A fitted model's guesses for possibly hypothetical materials (not calculations):

rhombohedral Pa7LaO19 (space group R3m, No. 160), (01-15) surface; ML-DFT-r2SCAN; surface energy 0.97 J/m2
In2SiSe4 (space group I222), (013) surface; ML-r2SCAN+rVV10; surface energy 0.26 J/m2
orthorhombic Al10Re2Ca (space group Cmcm, No. 63), (011) surface; ML-DFT-r2SCAN; surface energy 1.46 J/m2
tetragonal RhGdSi3 (space group I4mm, No. 107), (100) surface; ML-r2SCAN+rVV10; surface energy 1.46 J/m2